{"formula": "CaAuF₆", "sg": "R3̄, no. 148", "xc": "ML-r2SCAN meta-GGA", "hole effective mass in the ab plane [m₀]": 16}
{"formula": "RbK₂ZnBr₅", "sg": "I4/mcm, no. 140", "xc": "ML-r2SCAN+rVV10", "hole effective mass in the ab plane [m₀]": 2.4}
{"formula": "HfAlIO₆", "sg": "P312, no. 149", "xc": "ML-r2SCAN meta-GGA", "hole effective mass in the ab plane [m₀]": 1.9}
{"formula": "CuZnGaF₆", "sg": "P3̄1c, no. 163", "xc": "ML-r2SCAN+U", "hole effective mass in the ab plane [m₀]": 20}
{"formula": "K2PdF6", "sg": "P42/mnm", "xc": "ML-r2SCAN meta-GGA", "hole effective mass in the ab plane [m₀]": 12}
{"formula": "K5MnP2", "sg": "P63/mmc", "xc": "ML-r2SCAN+rVV10", "hole effective mass in the ab plane [m₀]": 8}
{"formula": "SnSb₂Te₄", "sg": "R3̄m, no. 166", "xc": "ML-r2SCAN+rVV10", "hole effective mass in the ab plane [m₀]": 0.10}
{"formula": "Li2ZnMgF6", "sg": "R3", "xc": "ML-r2SCAN+U", "hole effective mass in the ab plane [m₀]": 11}
{"formula": "Rb₆ZrO₅", "sg": "I4mm, no. 107", "xc": "ML-r2SCAN meta-GGA", "hole effective mass in the ab plane [m₀]": 4}
{"formula": "Na₂MgCdCl₆", "sg": "R3, no. 146", "xc": "ML-r2SCAN+U", "hole effective mass in the ab plane [m₀]": 5}
{"formula": "K₆LaSb₂AuSe₂", "sg": "R3̄m, no. 166", "xc": "ML-r2SCAN+rVV10", "hole effective mass in the ab plane [m₀]": 2.5}
{"formula": "Sr2La2C3N7Cl", "sg": "R-3m", "xc": "ML-r2SCAN+rVV10", "hole effective mass in the ab plane [m₀]": 1.3}
{"formula": "La₄MnOSe₆", "sg": "P6₃mc, no. 186", "xc": "ML-r2SCAN meta-GGA", "hole effective mass in the ab plane [m₀]": 2.2}
{"formula": "BaLi₂GeS₄", "sg": "P3₁21, no. 152", "xc": "ML-r2SCAN meta-GGA", "hole effective mass in the ab plane [m₀]": 1.8}
{"formula": "YCu₂InO₄", "sg": "P3̄m1, no. 164", "xc": "ML-r2SCAN meta-GGA", "hole effective mass in the ab plane [m₀]": 2.4}
{"formula": "Cs2HBr", "sg": "P4/nmm", "xc": "ML-r2SCAN meta-GGA", "hole effective mass in the ab plane [m₀]": 3.0}